ML-r2SCAN gives Rh10PdZnAl4 (P4/mmm, No. 123) a bulk-to-shear modulus ratio of 2.29.
ML-r2SCAN gives Al3CrBa2 (Cm, No. 8) a bulk-to-shear modulus ratio of 1.58.
ML-r2SCAN gives LiCaAu5 (I-4m2) a bulk-to-shear modulus ratio of 4.46.
ML-r2SCAN predicts that Hf6Al9Zn3As2W6 (Pmmm, No. 47) has a bulk-to-shear modulus ratio of 1.72.